None of the values below was calculated or measured; each is a machine-learned estimate of what the named method would yield. Some random noise has been added.

In the case of the complex formed when an extra Mo atom between lattice sites joins a single Sn3V defect in germanium (Ge) (remark: all defects neutral), the interstitial-to-cluster binding energy from ML-HSE06 is 2.12 eV.
The short answer is that the ML-HSE06 total binding energy (neutral cluster relative to all its separate neutral parts, positive if bound) for a vacancy with two Al and two Bi on neighbouring lattice sites in diamond cubic Si (Fd-3m) is 6.32 eV.
In ML-r2SCAN+rVV10, the relaxed work of separation (cost per unit area of detaching the film, with the impurity on the more favourable face) associated with an interface holding a sheet density of 9.7e14 H atoms per cm² between CuPd(110) and delafossite-type PdCoO2(01-12) (remark: this method has passed no lab check, and failed one on pairs that react) is 1.6 J/m^2.
Method: ML-r2SCAN; property: relaxed work of adhesion; structure: a layer of Ag(001) on a substrate of HfO2(210) (polar orthorhombic hafnia type) with 11.4 atoms of P per square nanometre sandwiched between them (remark: not checked against measurements); value: 0.53 J/m^2.
The short answer is that the ML-HSE06 interstitial-to-cluster binding energy for an interstitial W atom held at a cluster of one Se substituted next to a vacancy in α-Ge (remark: all defects neutral) is 2.6 eV.
